Machine-learning estimates, not calculations

beta-silicon nitride (P6$_{3}$/m), complex of a vacancy on the Si sublattice and the Cr interstitial
functional: estimated HSE
remark: shallow levels aren't counted
transition level above valence band (+2/+1): 0.76 eV

alpha-quartz silicon dioxide (P3$_{2}$21), complex of Sn incorporated on the Si sublattice and Zn incorporated on the Si sublattice
functional: ML-estimated HSE
remark: shallow levels aren't counted
transition level above valence band (0/-1): 2.03 eV

4H-silicon carbide, complex of Ag incorporated on the C sublattice and O incorporated on the Si sublattice
functional: surrogate HSE
remark: shallow levels aren't counted
transition level above valence band (-2/-3): 2.88 eV

alpha-Al2O3 (R-3c), Fe on Al's site next to Zr on Al's site
functional: estimated HSE
remark: shallow levels aren't counted
transition level above valence band (+1/0): 3.43 eV

monoclinic gallium(III) oxide, complex of Se incorporated on the O sublattice and the H interstitial
functional: estimated HSE
remark: shallow levels aren't counted
transition level above valence band (+3/+1): 1.12 eV

monoclinic ZrO2 (P21/c), Ga on Zr's site next to interstitial O
functional: ML-predicted HSE
remark: shallow levels aren't counted
transition level above valence band (+1/0): 1.39 eV

magnesia, complex of K incorporated on the Mg sublattice and the Na interstitial
functional: surrogate HSE
remark: shallow levels aren't counted
transition level above valence band (+1/0): 0.43 eV

bixbyite indium(III) oxide (Ia$\bar{3}$), complex of Ag incorporated on the In sublattice and Ti incorporated on the In sublattice
functional: estimated HSE
remark: shallow levels aren't counted
transition level above valence band (0/-1): 1.12 eV

germanium, complex of the Li interstitial and the Li interstitial
functional: ML-predicted HSE
remark: shallow levels aren't counted
transition level above valence band (+2/0): 0.63 eV

cubic yttria (Ia$\bar{3}$), complex of Ba incorporated on the Y sublattice and Cu incorporated on the Y sublattice
functional: surrogate HSE
remark: shallow levels aren't counted
transition level above valence band (0/-1): 1.18 eV

c-boron nitride, complex of the Cl interstitial and the Cu interstitial
functional: ML-predicted HSE
remark: shallow levels aren't counted
transition level above valence band (-1/-2): 5.53 eV

cubic calcium fluoride (Fm$\bar{3}$m), complex of C incorporated on the F sublattice and Re incorporated on the Ca sublattice
functional: estimated HSE
remark: shallow levels aren't counted
transition level above valence band (+2/+1): 4.23 eV

orthorhombic disilicon dinitride oxide (Cmc2$_{1}$), complex of Cl incorporated on the N sublattice and La incorporated on the Si sublattice
functional: ML-estimated HSE
remark: shallow levels aren't counted
transition level above valence band (+1/-1): 4.41 eV

monoclinic IGZO (P2/m), complex of Fe incorporated on the In sublattice and antisite Zn on the Ga sublattice, an ordered alloy
functional: surrogate HSE
remark: shallow levels aren't counted
transition level above valence band (+1/0): 0.31 eV

gallium(III) arsenide, complex of Be incorporated on the Ga sublattice and Ta incorporated on the Ga sublattice
functional: ML-predicted HSE
remark: shallow levels aren't counted
transition level above valence band (0/-1): 1.19 eV

monoclinic HZO (Pc), complex of Zn incorporated on the Zr sublattice and the O self-interstitial, an ordered alloy
functional: ML-estimated HSE
remark: shallow levels aren't counted
transition level above valence band (-4/-6): 5.57 eV

cubic diamond (carbon), complex of a substitutional As atom and the Li interstitial
functional: estimated HSE
remark: shallow levels aren't counted
transition level above valence band (+1/0): 2.81 eV

HfO2 (Pca21), vacancy of O next to interstitial Li
functional: estimated HSE
remark: shallow levels aren't counted
transition level above valence band (-1/-3): 5.78 eV

zinc-blende ZnS, complex of Be incorporated on the Zn sublattice and W incorporated on the Zn sublattice
functional: ML-HSE
remark: shallow levels aren't counted
transition level above valence band (+2/+1): 1.59 eV

hexagonal lanthana, complex of Te incorporated on the O sublattice and Y incorporated on the La sublattice
functional: surrogate HSE
remark: shallow levels aren't counted
transition level above valence band (+6/+4): 0.82 eV